About these data: all values are estimated by a machine-learned model of the named method and are neither calculated nor measured. Some random noise has been added.

We consider Al-ended 211 MAX-type Ti2AlC(0001) coated with TiN(001), with O at 0.55 monolayer coverage at the boundary (remark: not checked against measurements), for which the estimated r2SCAN relaxed separation work is about 0.27 J/m2.
Estimated r2SCAN puts the relaxed separation energy per unit area for the CuZn(110)/C40-type TaSi2(11-21) boundary decorated with 6.9e14 C atoms per square centimetre (remark: not checked against measurements) at about 2.1 J/m2.
Checked the estimated r2SCAN relaxed separation work (lower of the values for leaving the impurity on the film or on the substrate) for a layer of Cu(001) on a substrate of SnO(001) (litharge structure) with 3.5e14 Al atoms per square centimetre sandwiched between them (remark: not checked against measurements) and got 0.8 J/m².
Within the estimated r2SCAN approximation, the impurity-modified work of separation for the In(101)/ZrO2(111) (baddeleyite structure) stack with 5.4 atoms of S per square nanometre between the layers (remark: not checked against measurements) takes the value 0.4 J/m².
For Ta3N5(110) (pseudobrookite structure) covered first with 5.3e14 Cl atoms per square centimetre and then with Mo(110) (remark: not checked against measurements), the estimated r2SCAN relaxed work of separation (impurity left on the energetically preferred surface) is about 0.05 J/m².
The relaxed film-substrate work of separation obtained with estimated r2SCAN for the Tl(0001)/rock salt-type TaN(110) interface after the addition of N impurities at 1.3e15 cm⁻² (remark: not checked against measurements) is about 0.2 J/m².
For reference, the estimated r2SCAN impurity-modified work of separation for Tl(0001) on ζ-Fe2N-type W2C(111) with 11.5 atoms of Mn per square nanometre trapped beneath the film (remark: not checked against measurements) is 2.1 J/m2.
Within estimated r2SCAN+rVV10, the relaxed separation work (lower of the values for leaving the impurity on the film or on the substrate) for the W(110)-on-V-ended A15-type V3Si(001) interface carrying a sheet density of 1.0e15 S atoms per cm² (remark: this method has passed no lab check, and failed one on pairs that react) comes to 2.5 J/m2.
Method: estimated r2SCAN; property: relaxed adhesion energy (work per area to split the interface, minimized over which surface keeps the impurity); structure: the NiAl(110)-on-TiO2-ended cubic perovskite-type SrTiO3(001) interface carrying S at an areal density of 6.6 nm^-2 (remark: not checked against measurements); value: 0.10 J/m².
The short answer is that the estimated r2SCAN relaxed interfacial work of separation for Ag(111) in contact with tugarinovite-type MoO2(010) across an interface containing 9.3 atoms of C per square nanometre (remark: not checked against measurements) is 0.1 J/m².
Turning to the Pt(001)/IrO2(110) (rutile structure) interface after the addition of 13.0 atoms/nm² of B (remark: not checked against measurements), the estimated r2SCAN relaxed work of adhesion amounts to 2.8 J/m².
Estimated r2SCAN | Pb(001) in contact with NiSi(011) (MnP structure) across an interface containing 11.1 Zr atoms per square nanometre (remark: not checked against measurements) | relaxed film-substrate work of separation | 1.87 J/m²
According to estimated r2SCAN, the relaxed adhesion energy (work per area to split the interface, minimized over which surface keeps the impurity) for β-NaFeO2-type MgSiN2(100) covered first with 7.3 atoms/nm² of F and then with Ba(110) (remark: not checked against measurements) equals 1.4 J/m².
For Rh(111) on rutile-type MgF2(101) with H at a coverage of 0.18 ML trapped beneath the film (remark: this method failed a lab check: a work of adhesion's change between two substrates), the estimated r2SCAN+rVV10 relaxed interfacial work of separation is 0.6 J/m2.
Using estimated r2SCAN, we find that the relaxed separation energy per unit area for the Mo(110)/Fe2P-type Pd2Si(10-11) interface with an amount of O equivalent to 1 ML (remark: not checked against measurements) is 0.6 J/m².
[estimated r2SCAN+rVV10] The relaxed work of separation (cost per unit area of detaching the film, with the impurity on the more favourable face) for the interface between Pt(001) and X1 oxyorthosilicate-type La2SiO5(100) containing 2.9e14 atoms/cm² of F (remark: this method failed a lab check: a work of adhesion's change between two substrates) is 1.3 J/m².
